Task: estimate the ML-r2SCAN+rVV10 result for Pd(001) on YVO4(100) (zircon structure) (remark: this method failed a lab check).
Answer: work of separation 1.0 J/m²

Q: What does ML-r2SCAN+rVV10 with HSE06 band edges give for Im-3m Nb(110) on Pnma PrScO3(100) (remark: this method failed a lab check; 4f levels left out)?
A: The n-type Schottky barrier is 1.6 eV.

Q: What does ML-r2SCAN+rVV10 give for amorphous Mo49Sc41La10 oxide (remark: a learned potential made the glass)?
A: The ΔE_form is -3.0 eV per atom.

Task: estimate the ML-HSE06 result for BaGaNbO5 (space group C2/c).
Answer: estimated band gap E_g 4.5 eV

Task: estimate the ML model of a dielectric-dependent hybrid with spin–orbit coupling result for PbSnO3/Ba0.5Pb0.5TiO3 grown on SrTiO3(001) (remark: this method failed a lab check).
Answer: band offset CBM(Ba0.5Pb0.5TiO3) − CBM(PbSnO3) -0.3 eV

Q: What does ML-r2SCAN+rVV10 give for Ccce AuSn4(010) on a P-4m2 AlInAs2(100) [zincblende (110)] substrate, fit 4 (remark: this method failed a lab check)?
A: The work of separation is 0.8 J/m².

Q: What does ML-HSE06 with spin–orbit coupling give for In0.6875Ga0.3125As/In0.6875Ga0.3125As0.25P0.75 grown on GaAs(110) (remark: this method failed a lab check)?
A: The band offset VBM(In0.6875Ga0.3125As) − VBM(In0.6875Ga0.3125As0.25P0.75) is 0.5 eV.

Q: What does ML-r2SCAN give for Ba2ZrO4 (space group P1)?
A: The clamped-ion dielectric permittivity ε(∞) is 4.1.

Task: estimate the ML-r2SCAN+rVV10 result for ThTlHgBr6 (space group R3c).
Answer: hole effective mass m_p* 2.5 m_0

Q: What does ML-r2SCAN+rVV10 give for Pnma NiSi(001) on a Pnma Ca2Sn(001) substrate (remark: this method failed a lab check)?
A: The work of separation is 1.9 J/m².

Task: estimate the ML-r2SCAN result for Cs3Np2OCl10 (space group Cmcm).
Answer: average electron effective mass 14 m_0

Q: What does ML-GW (G₀W₀@HSE06) give for Ag3Hg2Ga3Te8 (space group R3)?
A: The estimated band gap E_g is 1.1 eV.

Task: estimate the ML-HSE06+D3 result for Cs2LiFeCl6 (space group P2_12_12_1).
Answer: estimated band gap E_g 3.4 eV

Q: What does ML-r2SCAN give for La2AgIn3 (space group P6_3/mmc)?
A: The G-modulus is 35 GPa.

Task: estimate the ML-r2SCAN+rVV10 with HSE06 band edges result for Fm-3m TaC(100) on P4/nmm SnO(001) (remark: this method failed a lab check).
Answer: n-type Schottky barrier -0.3 eV

Q: What does ML-r2SCAN+rVV10 give for the (100) surface of Co2TiSn (space group Fm-3m)?
A: The γ_surf is 2.7 J/m².

Q: What does ML-r2SCAN+rVV10 with HSE06 band edges give for Pnma SrZrO3(001) on a P4_2/mnm ZnSb2O6(100) substrate?
A: The band offset VBM(SrZrO3) − VBM(ZnSb2O6) is 0.1 eV.

Q: What does ML-HSE06 give for the (130) surface of BaLaAgTe2S (space group Cmcm) (from the bulk band edges)?
A: The VBM depth below vacuum is 4.6 eV.

Task: estimate the ML-r2SCAN, quasi-harmonic to first order result for Sr2RhPd4Sb3 (space group P-4m2).
Answer: mean linear thermal expansion coefficient at 300 K from r2SCAN 15 10⁻⁶/K

Task: estimate the ML-r2SCAN result for a neutral rhenium vacancy defect (VRe) in CuRe4Si2 (space group Pnnm) (rhenium-rich environment).
Answer: E_f 1.9 eV

Task: estimate the ML-r2SCAN+U and HSE06 result for LaTlTeO6 (space group C2/c).
Answer: clamped-ion dielectric permittivity ε(∞) 3.9

Q: What does ML-r2SCAN+rVV10 give for amorphous ZrO2-Nb2O5-Al2O3 (molar ratio 78:14:7.9) (remark: a learned potential made the glass)?
A: The Young's modulus E is 127 GPa.

Q: What does ML-r2SCAN give for a dilute Nb solute in Pd (space group P63/mmc)?
A: The E_sol relative to the pure solute element is -2.5 eV.

Task: estimate the ML-r2SCAN+rVV10 result for P6_3/m Ti3Se4(11-20) on a Fd-3m Si(110) substrate, fit 3 (remark: this method failed a lab check).
Answer: work of separation 1.3 J/m²